Within ML-r²SCAN+rVV10 with HSE06 band edges, a TiN(001) coating on fluorite-structured BaF2(110) is found to have an E_c − E_F at the interface of 1.92 eV. Within ML-r2SCAN meta-GGA, SnMg2 (#225) is found to have an orientation-averaged linear expansion coefficient α(300 K) of 15.3 ×10⁻⁶ K⁻¹. Al(111) on In2O3(11−20) (corundum structure) was studied in ML-r²SCAN+rVV10 with HSE06 band edges, where its E_c − E_F at the interface equals -0.73 eV. Within ML-r²SCAN+U, NiIr2F9 (P321) is found to have a bare plasma frequency ω_pl of 0.39 eV. MgPtS2O8 (#12) was studied in ML-HSEsol, where its estimated energy band gap equals 3.64 eV. Within ML-HSE06 hybrid DFT, La3Te4O12H (#186) is found to have an ε_∞ of 3.61. Within ML-r²SCAN+rVV10 with HSE06 band edges, ZrO2(110) (P2_1/c) with a WN(10-12) (P-6m2) overlayer, coincidence cell 2 (remark: this method failed a lab check) is found to have an E_c − E_F at the interface of 1.22 eV. a SrS2(100) (I4/mcm)/BiF3(101) (Pnma) stack was studied in ML-r²SCAN+rVV10 (remark: this method failed a lab check), where its work of separation equals 1.05 J m-2. Ca2AgAl3 (R-3m) was studied in ML-r2SCAN meta-GGA, where its bare plasma frequency ω_pl equals 5.38 eV. Within ML-r²SCAN with HSE06 band edges, Bi on S's site in SrGaAlS4 (P4/nbm) (in the growth that favours it most) (remark: further charges may be stable) is found to have a formation energy (E_F = E_g/2) of 2.10 eV. Within ML-r2SCAN meta-GGA, the largely disordered LaY–ZrO2 interface, with 4.5 interfacial O atoms per nm² (remark: a learned potential made the glass; this method failed a lab check) is found to have an effective workfunction Φ_eff of 3.47 eV. Within ML-r²SCAN+rVV10, the (103) surface of Ba3PdAs4 (Immm) is found to have an E_surf of 0.65 J m-2.